Estimates for ideal, clean interfaces

{"formula": "Ba2CaWO6(110) on TiO2(112) (I41/amd)", "xc": "ML-r2SCAN+rVV10", "work of interfacial separation [J m-2]": 1.1}
{"formula": "CoSn2(101) on Mo(100)", "xc": "ML-r2SCAN+rVV10", "work of interfacial separation [J m-2]": 3.6}
{"formula": "ZrGe2(010) on HfH2(101)", "xc": "ML-r2SCAN+rVV10", "work of interfacial separation [J m-2]": 2.64}
{"formula": "ZnO(0001)A on Na4OI2(001)", "xc": "ML-r2SCAN+rVV10", "work of interfacial separation [J m-2]": 0.56}
{"formula": "Al(111) on TbMg(110)", "xc": "ML-r2SCAN+rVV10", "work of interfacial separation [J m-2]": 1.85}
{"formula": "Zr(10-10) on Cr3C(010)", "xc": "ML-r2SCAN+rVV10", "work of interfacial separation [J m-2]": 4.69}
{"formula": "Nb21S8(100) on OsSi(100)", "xc": "ML-r2SCAN+rVV10", "remark": "this method failed a lab check: work of separation", "work of interfacial separation [J m-2]": 4.03}
{"formula": "P6/mmm HfB2(0001) on P21 Te2O5(001)", "xc": "ML-r2SCAN+rVV10", "remark": "this method failed a lab check: work of separation", "work of interfacial separation [J m-2]": 4.1}
{"formula": "Fm-3m ThP(100) on I-4 ZnGa2Te4(100)", "xc": "ML-r2SCAN+rVV10", "remark": "this method failed a lab check: work of separation", "work of interfacial separation [J m-2]": 0.86}
{"formula": "Cu3TaS4(100) on Bi2GeO5(100)", "xc": "ML-r2SCAN+rVV10", "work of interfacial separation [J m-2]": 0.68}
{"formula": "Fe2B(001) on Ru5Si3(010)", "xc": "ML-r2SCAN+rVV10", "work of interfacial separation [J m-2]": 4.28}
{"formula": "tetragonal PbTiO3(100) on BaCu2O2(001)", "xc": "ML-r2SCAN+rVV10", "work of interfacial separation [J m-2]": 2.54}